Estimates, from a fitted model

# ML-estimated bulk modulus [GPa]
Lu3GaC 100
Ta0.5Hf0.03N0.5O1.97 52
LaAlSe3 61
Er2Sn4N6C 80
MnNb2Pd4S10 35
BaCd(CO3)2 68
NiAsPSeS 45
InSi3Sb5 40